## amorphous Hf56N27H17 at 2.543 g/cm³
ML-r²SCAN+rVV10 results
remark: a learned potential made the glass
formation energy: -1.0 eV/atom

## N₀.₅₁Ge₀.₄₉ glass
ML-r2SCAN meta-GGA results
remark: a learned potential made the glass
formation energy: -0.2 eV/atom

## Bi₀.₈₁Ti₀.₁₉O₁.₅₉ glass
ML-r²SCAN+rVV10 results
remark: a learned potential made the glass
formation energy: -1.7 eV/atom

## amorphous Ge53Si37La10 oxide
ML-r²SCAN+rVV10 results
remark: a learned potential made the glass
formation energy: -2.4 eV/atom

## non-crystalline Co₀.₇₄Zr₀.₁₆P₀.₁
ML-r2SCAN meta-GGA results
remark: a learned potential made the glass
formation energy: -0.2 eV/atom

## boron germanium oxynitride glass (B₀.₇₆Ge₀.₂₄O₀.₆₄₈N₀.₆₄₈)
ML-r²SCAN+rVV10 results
remark: a learned potential made the glass
formation energy: -1.5 eV/atom

## amorphous Bi10Ag4Te71S15
ML-r²SCAN+rVV10 results
remark: a learned potential made the glass
formation energy: 0.1 eV/atom

## tungsten silicon aluminum oxynitride glass (W₀.₄₈Si₀.₃₄Al₀.₁₈O₂.₁₄₈N₀.₁₆₂)
ML-r²SCAN+rVV10 results
remark: a learned potential made the glass
formation energy: -2.4 eV/atom

## Te₀.₅₂Ge₀.₂₈B₀.₂ glass
ML-r²SCAN+rVV10 results
remark: a learned potential made the glass
formation energy: 0.1 eV/atom

## Mg₀.₆₄In₀.₃₆O₁.₁₈ glass
ML-r²SCAN+rVV10 results
remark: a learned potential made the glass
formation energy: -2.4 eV/atom

## Se₀.₅₈Zn₀.₂₇S₀.₁₅ glass
ML-r²SCAN+rVV10 results
remark: a learned potential made the glass
formation energy: -0.3 eV/atom

## non-crystalline Cu₀.₆₇Ta₀.₂₅Fe₀.₀₈
ML-r2SCAN meta-GGA results
remark: a learned potential made the glass
formation energy: 0.2 eV/atom